Q: What does ML-r²SCAN give for a (001) slab of tetragonal AuAlTe₂ (space group P-4m2)?
A: The valence band maximum below the vacuum level is 5.08 eV.

Q: What does ML-r2SCAN+rVV10 with HSE06 band edges give for the Hf₂Ge(112)/AgCoO₂(0001) interface (remark: this method failed a lab check)?
A: The electron injection barrier is 1.08 eV.